Calculated results with some random noise added

* zincite (ZnO), Al on Zn's site next to N on O's site: approximate HSE06 complex binding energy for total charge +1 -0.18 eV
* hexagonal La2O3, single O vacancy directly beside a single N atom replacing O: approximate HSE06 (remark: a level of N_O–v_O may be missing) binding energy (positive if they attract) (Fermi level at the conduction band's bottom) -0.4 eV
* diamond cubic Si, Au on Si's site next to interstitial C: approximate HSE06 (remark: Au_Si–C_i(-1) can rearrange into a lower defect; Au_Si–C_i can rearrange into a lower defect) binding energy (Fermi level at mid-gap) 1.54 eV
* 4H-SiC, B substituting for Si next to Mg substituting for Si: approximate HSE06 (remark: B_Si–Mg_Si can rearrange into a lower defect) binding energy (positive if they attract) (between neutral defects) 1.49 eV
* zinc-blende AlAs (space group F-43m), Si atom occupying an Al site beside C substituting for As: approximate HSE06 Fermi-level-dependent binding energy at mid-gap 0.57 eV
* β-Ga2O3 (space group C2/m), Sn occupying one Ga site as a nearest neighbour of the C-on-O substitution: approximate HSE06 (remark: C_O–Sn_Ga(+5) may not be converged) pair binding energy (C_O(+4) + Sn_Ga(+1) → C_O–Sn_Ga(+5)) -1.24 eV
* rutile GeO2 (space group P42/mnm), gallium atom occupying a germanium site beside fluorine at an oxygen site: approximate HSE06 binding energy (attraction positive) for F_O(+1) + Ga_Ge(-1) → F_O–Ga_Ge(0) 0.93 eV
* h-BN, complex of substitutional Si on the B site and H at an interstitial site at nearest-neighbour separation: approximate HSE06 Fermi-level-dependent binding energy at mid-gap 2.48 eV
* polar orthorhombic HfO2, nearest-neighbour pair of the H_i defect and one C atom in place of a host O atom: approximate HSE06 (remark: the host may rearrange around C_O–H_i(+7); C_O–H_i(+7) may not be converged; the host may rearrange around C_O(+6); C_O(+6) may not be converged) binding energy (positive if they attract) (Fermi level at the host's own trapped hole's level) -1.25 eV
* In0.5Ga0.5As, with In and Ga in alternate (001) planes (the real alloy is mostly random), extra, interstitial H atom beside S on the As site: approximate HSE06 binding energy at E_F = the conduction band's bottom 0.34 eV
* α-quartz SiO2, interstitial H atom next to interstitial F: approximate HSE06 (remark: F_i can rearrange into a lower defect) binding energy (attraction positive) for F_i(0) + H_i(+1) → F_i–H_i(+1) 0.22 eV
* theta-Al2O3, Hf on the Al site paired with Mg replacing an Al atom: approximate HSE06 binding energy (attraction positive) for Hf_Al(+1) + Mg_Al(-1) → Hf_Al–Mg_Al(0) 0.61 eV
* rutile TiO2, substitutional Ga on the Ti site next to one Mg atom in place of a host Ti atom: approximate HSE06 (remark: sensitive to the host's soft mode) charge-conserving binding energy for Ga_Ti(-1) + Mg_Ti(-2) → Ga_Ti–Mg_Ti(-3) 0.52 eV
* wurtzite AlN (space group P63mc), nearest-neighbor pair of a V_N vacancy and calcium at an aluminum site: approximate HSE06 binding energy for Ca_Al(-1) + v_N(0) → Ca_Al–v_N(-1) 1.1 eV
* zircon-type HfSiO4, F substituting for O paired with Si substituting for Hf: approximate HSE06 E_B (neutral) 2.72 eV
* monoclinic ZrO2 (space group P21/c), Ge on Zr's site next to interstitial F: approximate HSE06 (remark: Ge_Zr–F_i can rearrange into a lower defect; F_i can rearrange into a lower defect) binding energy of the complex formed via Ge_Zr(-2) + F_i(-1) → Ge_Zr–F_i(-3) 0.12 eV
* rock-salt MgO, complex of a Li_Mg substitution and Li at a Mg site: approximate HSE06 neutral binding energy 0.52 eV
* Hf0.5Zr0.5O2 in hafnia's polar orthorhombic form, with Hf and Zr in alternate (001) planes, Si_Hf-Sr_Hf pair: approximate HSE06 (remark: the host may rearrange around Si_Hf–Sr_Hf(0); the host may rearrange around Sr_Hf(+2)) binding energy (positive if they attract) (Fermi level at the host's own trapped hole's level) 0.82 eV
* 2H-MoS2 (space group P63/mmc), substitutional N on the S site immediately neighbouring Cl substituting for S: approximate HSE06 energy gain upon Cl_S(0) + N_S(-1) → Cl_S–N_S(-1) 0.52 eV
* zinc-blende GaAs, complex of nitrogen on the arsenic site and silicon replacing a gallium atom: approximate HSE06 pair binding energy (N_As(0) + Si_Ga(+1) → N_As–Si_Ga(+1)) -0.32 eV
* β-Si3N4, vacancy on the N sublattice immediately neighbouring substitutional B on the Si site: approximate HSE06 (remark: B_Si–v_N(-4) can rearrange into a lower defect; the host may rearrange around B_Si–v_N(-4); B_Si–v_N(-4) may not be converged) association energy for B_Si(-1) + v_N(-3) → B_Si–v_N(-4) -1.7 eV
* zinc-blende CdTe (space group F-43m), substitutional In on the Cd sublattice beside In at a Cd site: approximate HSE06 complex binding energy with E_F at the conduction band's bottom -0.38 eV
* wurtzite GaN (space group P63mc), one C atom in place of a host N atom directly beside Mg substituting for Ga: approximate HSE06 charge-neutral pair binding energy 0.97 eV
* cubic In2O3, Zr_In substitution beside a C atom occupying an O site: approximate HSE06 binding energy (positive if they attract) (C_O(+2) + Zr_In(+1) + 3 e⁻ → C_O–Zr_In(0)) -0.39 eV
* InGaZnO4 (space group P2/m), Ga_Zn-V_Zn pair, an ordered alloy: approximate HSE06 (remark: the host may rearrange around Ga_Zn–v_Zn(+2); a lower state of Ga_Zn–v_Zn(+2) may be missing; the host may rearrange around v_Zn(+1); a lower state of v_Zn(+1) may be missing) pair binding energy for a Fermi level at the valence band's top 0.13 eV
* Ge-I, complex of an In_Ge substitution and a fluorine atom at an interstitial site: approximate HSE06 binding energy, neutral complex from neutral partners 0.91 eV
* rhombohedral perovskite LaAlO3, vacancy on the La sublattice paired with an empty O lattice site at nearest-neighbour distance: approximate HSE06 fixed-charge binding energy (q = -3) -0.18 eV
* zinc-blende SiGe (space group F-43m), interstitial fluorine beside substitutional tin on the germanium sublattice, an ordered alloy: approximate HSE06 (remark: Sn_Ge(0) can rearrange into a lower defect; F_i can rearrange into a lower defect) binding energy associated with Sn_Ge(0) + F_i(-1) → Sn_Ge–F_i(-1) -0.15 eV